ML-r²SCAN with HSE06 band edges predicts that the Zr_La defect in GaLa₃O₆ (space group Cmc2₁) (at the chemical potential limit most favorable to the defect) (remark: further charges may be stable) has a formation energy in the +1 charge state with the Fermi level at the valence band maximum of -2.2 eV.
ML-DFT (r2SCAN) gives AuAl₂InMg₄ (space group R3̄m) an interband ε2 averaged over 800–2500 nm of 43.
ML-r²SCAN+rVV10 gives InNi2Te3 (space group P-3m1) an Im(ε) at 633 nm of 22.
ML-DFT (r2SCAN) gives Pd2Au2Sn (space group Imma) a reflectance at a wavelength of 550 nm of 55 %.
ML-r²SCAN+rVV10 gives Sr3SbAs (space group P63/mmc) (at 300 K) a frequency below which phonons contribute 50% of κL of 45 cm-1.
ML-r²SCAN+rVV10 predicts that orthorhombic Pb₃O₄(100) grown on cubic V(100) has a shortest nearest-neighbor distance across the interface of 1.9 Å.
ML-HSE06 with spin–orbit coupling predicts that the CdTe/Cd₀.₆₈₇₅Mg₀.₃₁₂₅S₀.₁₈₇₅Te₀.₈₁₂₅ heterojunction, strained to CdTe (001) has an estimated energy gap of the first layer of 1.3 eV.
ML-r²SCAN+rVV10 gives Mn₁₄Ti₈BAt₇ (space group I4̄3m) a Fermi-level spin polarization magnitude of 40 %.
ML-r²SCAN shifted to the HSE06 gap gives Mg2V2O7 (space group C2/m) a long-wavelength limit of the optical refractive index n∞ of 2.1.
ML-r²SCAN and r²SCAN+rVV10 gives Be2GeTe4 (space group I-42m) an index of refraction (n) of 3.0.
ML-DFT (r2SCAN) predicts that Y₄SbAs₅ (space group I4/mmm) has an interband ε2 at 0.75 eV of 10.
ML-DFT (r2SCAN) predicts that PtPd₃Ag₂Co₂Sr (space group Cm) has a vib. free energy (200 K) of -8 meV/atom.
ML-r²SCAN+rVV10 predicts that tetragonal Si₃Ge(112) [diamond structure (110)] grown on orthorhombic ZrO₂(100) has a shortest nearest-neighbor distance across the interface of 1.7 Å.
ML-DFT (r2SCAN) predicts that ZnNiP (space group P4/nmm) has a transverse wave speed cT of 2.7 km s⁻¹.
ML-DFT (r2SCAN) gives La6RuAg2 (space group P21/c) a highest plasma frequency ωp in any direction of 1.9 eV.
ML-DFT (r2SCAN) gives CaBa2Mg6 (space group P6/mmm) a cohesive energy of 1.8 eV/atom.